Estimates, from a fitted model

For each compound: ML-estimated band gap [eV]; ML-estimated total thermal conductivity [W/(m K)]; ML-estimated θ_D [kelvin]
In₀.₉Al₀.₁CuSe₂ 1.1 3.22 226
Sr2Y0.95V0.05TaO6 (P21/c) 3.6 2.65 452
YbAsS₃ (No. 62) 1.7 1.27 249
CaCo(SeO3)2 3.7 2.00 348
SrSnN₂ (No. 166) 1.9 7.3 455
Rb₃Nb₂AsS₁₁ 2.0 0.89 204
CdMgSe4Sn 1.9 1.33 196
Ag₁.₃Rb₀.₇O 2.2 1.10 167
K₁.₉₆Ba₀.₂₉₇Zn₀.₆₉₃Sn₀.₂₈Si₀.₇₄Se₄ 2.6 0.58 189
RbMnAs₀.₂P₀.₈ 1.1 3.48 235
RbCrS₃ 1.3 1.25 212
Ba0.65Sn0.47Te0.35Se0.53 1.2 0.69 178
Ni₀.₈Mn₀.₂O 3.5 13.9 569
Mg₀.₆₉Mn₀.₃₁Te 2.6 2.23 191
CsV₀.₀₅Eu₀.₉₅Br₃ 2.8 0.71 132
Gd2HgO4 3.6 2.57 268
H₁₉Hf₄Hg₇Na₁₉Ni₄Se₁₉ 1.8 0.75 193
AlCuHg₂O₄ 1.8 2.90 262
Cu₀.₇₃₅Ga₀.₇₁Ge₀.₂₇₀₇Si₀.₀₁₄₂S₂ 2.2 1.93 327
Rb₃Dy₃In₂O₉ 4.0 2.50 323
Rb₀.₁Tl₀.₉VO₃ 2.4 1.21 224
Ba3F3AsSe3 2.1 1.02 212
Al₂Au₂SiC₄ 1.4 16.2 383
Ba₀.₇₆Eu₀.₀₀₁ClI₁.₂₃₉ 2.7 0.71 145
NaAuI₄ 1.3 0.54 104
Al0.26In0.74As0.69Sb0.31 0.72 4.13 250
TbGaB2Te6 0.8 1.13 186
CsGdZn4TeSe5 2.3 0.83 201
Fe2GeO5 2.4 6.9 540
CdIn₄P₄O 1.1 6.4 268
Cs3SiAgIrO6 1.4 1.18 208
K₃Cu₆Ag₆IO₁₃ 1.6 0.97 234